{"compound": "amorphous 24.1Li2O-38WO3-35.4ZnO-2.5Al2O3 (mol%)", "method": "ML-r2SCAN+rVV10", "remark": "a learned potential made the glass", "ΔE_form [eV/atom]": -2.18}
{"compound": "amorphous B42N34Si24 at 2.115 g/cm³", "method": "ML-r2SCAN+rVV10", "remark": "a learned potential made the glass", "ΔE_form [eV/atom]": -0.44}
{"compound": "amorphous 47.6SiO2-22Y2O3-30.5GeO2 (mol%)", "method": "ML-r2SCAN+rVV10", "remark": "a learned potential made the glass", "ΔE_form [eV/atom]": -2.96}
{"compound": "amorphous 58HfO2-28.4SiO2-13.6Al2O3 (mol%)", "method": "ML-r2SCAN+rVV10", "remark": "a learned potential made the glass", "ΔE_form [eV/atom]": -3.40}
{"compound": "amorphous 55TiO2-32.8SiO2-5.8La2O3-6.3HfO2 (mol%)", "method": "ML-r2SCAN+rVV10", "remark": "a learned potential made the glass", "ΔE_form [eV/atom]": -3.28}
{"compound": "amorphous 47SnO2-31SiO2-22ZnO (mol%)", "method": "ML-r2SCAN+rVV10", "remark": "a learned potential made the glass", "ΔE_form [eV/atom]": -2.09}
{"compound": "amorphous Hf50Al35Pt15 oxide", "method": "ML-r2SCAN+rVV10", "remark": "a learned potential made the glass", "ΔE_form [eV/atom]": -3.24}
{"compound": "amorphous Si0.87P0.13O1.211N0.57", "method": "ML-r2SCAN+rVV10", "remark": "a learned potential made the glass", "ΔE_form [eV/atom]": -2.18}
{"compound": "amorphous Si33Ta18Te49", "method": "ML-r2SCAN+rVV10", "remark": "a learned potential made the glass", "ΔE_form [eV/atom]": -0.10}
{"compound": "amorphous Ge18Ga8Se44Te30", "method": "ML-r2SCAN+rVV10", "remark": "a learned potential made the glass", "ΔE_form [eV/atom]": -0.16}
{"compound": "amorphous Ni32Ta44B16Ir8", "method": "ML-r²SCAN", "remark": "a learned potential made the glass", "ΔE_form [eV/atom]": -0.20}
{"compound": "amorphous Ge13Te67Se20", "method": "ML-r2SCAN+rVV10", "remark": "a learned potential made the glass", "ΔE_form [eV/atom]": 0.04}
{"compound": "amorphous 56SnO2-25WO3-19ZnO (mol%)", "method": "ML-r2SCAN+rVV10", "remark": "a learned potential made the glass", "ΔE_form [eV/atom]": -1.87}
{"compound": "amorphous Ti42Ga41W11Te6 oxide", "method": "ML-r2SCAN+rVV10", "remark": "a learned potential made the glass", "ΔE_form [eV/atom]": -2.53}
{"compound": "amorphous B68Ta32", "method": "ML-r²SCAN", "remark": "a learned potential made the glass", "ΔE_form [eV/atom]": -0.32}
{"compound": "amorphous Hf0.52Si0.36Sr0.12O0.752N0.752", "method": "ML-r2SCAN+rVV10", "remark": "a learned potential made the glass", "ΔE_form [eV/atom]": -2.40}
{"compound": "amorphous As7Se55S38", "method": "ML-r2SCAN+rVV10", "remark": "a learned potential made the glass", "ΔE_form [eV/atom]": 0.10}
{"compound": "amorphous Ba53Ta47 oxide", "method": "ML-r2SCAN+rVV10", "remark": "a learned potential made the glass", "ΔE_form [eV/atom]": -3.22}
{"compound": "amorphous 60.5SiO2-36.9WO3-2.6Al2O3 (mol%)", "method": "ML-r2SCAN+rVV10", "remark": "a learned potential made the glass", "ΔE_form [eV/atom]": -2.61}
{"compound": "amorphous 61B2O3-21Al2O3-18Na2O (mol%)", "method": "ML-r2SCAN+rVV10", "remark": "a learned potential made the glass", "ΔE_form [eV/atom]": -2.67}
{"compound": "amorphous 52HfO2-37BaO-8ZrO2-3SiO2 (mol%)", "method": "ML-r2SCAN+rVV10", "remark": "a learned potential made the glass", "ΔE_form [eV/atom]": -3.56}
{"compound": "amorphous Co61Fe22P17", "method": "ML-r²SCAN", "remark": "a learned potential made the glass", "ΔE_form [eV/atom]": -0.09}
{"compound": "amorphous Mo70N22Ti8", "method": "ML-r²SCAN", "remark": "a learned potential made the glass", "ΔE_form [eV/atom]": -0.11}
{"compound": "amorphous 22.7Ga2O3-44.2SnO2-33.1GeO2 (mol%)", "method": "ML-r2SCAN+rVV10", "remark": "a learned potential made the glass", "ΔE_form [eV/atom]": -1.80}